Formula & Space group & Case & Method & Heat of solution ΔH$_{sol}$ from the pure element [eV] \\
\hline
hafnium & P6$_3$/mmc & isolated Al impurity & ML-r2SCAN & -0.6 \\
titanium & Im-3m & isolated Pt impurity & ML-r2SCAN & -2.4 \\
elemental silver & Fm-3m & isolated Ge impurity & ML-r2SCAN & 0.5 \\